# Estimates from a network trained on simulations for real and hypothetical materials (not simulated directly)

We ran ML-DFT-r2SCAN on GaMo4Se8 (F-43m) and found that its electronic permittivity by r2SCAN is 11.9.
We ran ML-PBEsol+U on SrNi₄O₈ (#166) and found that its electronic permittivity is 7.38.
When K₂LiInP₂ (#148) is calculated with ML-DFT-r2SCAN, the electronic permittivity by r2SCAN is 6.13.
When hexagonal Nd₂O₃ is calculated with ML-DFT-HSE06, the electronic permittivity is 4.14.
When CuHgMn₂O₆ (#12) is calculated with ML-DFT-r2SCAN, the electronic permittivity is 6.48.
When Bi₂MnO₄ (#139) is calculated with ML-DFT-HSE06, the electronic permittivity is 6.28.
We ran ML-DFT-HSE06 on Sr₃CaF₈ (#139) and found that its electronic permittivity is 2.12.
When Na₂Co(PO₄)F (#176) is calculated with ML-r²SCAN and HSE06, the electronic permittivity is 2.49.
When BiRh₃F₁₂ (#140) is calculated with ML-DFT-r2SCAN, the electronic permittivity is 4.00.
When KDyS₂ (#166) is calculated with ML-DFT-HSE06, the electronic permittivity is 4.39.
When K₅Ti₃Mo₄PO₂₂ (#8) is calculated with ML-DFT-r2SCAN, the electronic permittivity by r2SCAN is 3.51.
When Yb₄Ge₃O₉F₆ (#63) is calculated with ML-DFT-r2SCAN, the electronic permittivity is 3.28.
When CdSiTe3 (C2/m) is calculated with ML-DFT-HSE06, the electronic permittivity is 8.2.
When LaSc₂Ag₃Se₆S₂₄ (#12) is calculated with ML-DFT-HSE06, the electronic permittivity is 6.11.
We ran ML-DFT-HSE06 on CaF₂ (#205) and found that its electronic permittivity is 2.21.
When Na₃Be₄Sb₃O₁₂ (#62) is calculated with ML-DFT-HSE06, the electronic permittivity is 3.19.
We ran ML-DFT-HSE06 on Ca₂CrPaO₆ (#217) and found that its electronic permittivity is 4.13.
We ran ML-DFT-r2SCAN on SrAu2Br8 (I422) and found that its electronic permittivity is 4.50.
We ran ML-DFT-r2SCAN on Ge₄C₆N₁₀O₅ (#14) and found that its electronic permittivity by r2SCAN is 2.83.
We ran ML-r²SCAN+rVV10 and HSE06 on CaSrMnSe3 (Pnma) and found that its electronic permittivity is 5.37.
We ran ML-DFT-r2SCAN on B₂Sn₂Te₅ (#13) and found that its electronic permittivity by r2SCAN is 14.1.
When Na₄Np₃PuS₈ (#166) is calculated with ML-DFT-HSE06, the electronic permittivity is 5.85.
When RaCu₂O₃ (#65) is calculated with ML-r²SCAN+U, the electronic permittivity is 5.53.
When RbAl₆Si₂F₂₇ (#60) is calculated with ML-DFT-r2SCAN, the electronic permittivity is 1.86.
When FeAs₄ (#15) is calculated with ML-DFT-r2SCAN, the electronic permittivity by r2SCAN is 21.3.
We ran ML-DFT-r2SCAN on SrGdAgS₃ (#12) and found that its electronic permittivity by r2SCAN is 6.21.
When TlNaS2 (R-3m) is calculated with ML-DFT-r2SCAN, the electronic permittivity by r2SCAN is 6.89.
We ran ML-r²SCAN and r²SCAN+rVV10 on CsHoPo2 (R32) and found that its electronic permittivity is 6.81.
We ran ML-DFT-HSE06 on TmAgS₂ (#19) and found that its electronic permittivity is 6.25.
When NaY3SiS7 (P63) is calculated with ML-r²SCANh, the electronic permittivity is 5.91.
We ran ML-DFT-HSE06 on Sr₃AlWN₅ (#12) and found that its electronic permittivity is 4.69.
When Ba₂Sr₂Hf₅S₅O₂₁ (#224) is calculated with ML-DFT-HSE06, the electronic permittivity is 3.64.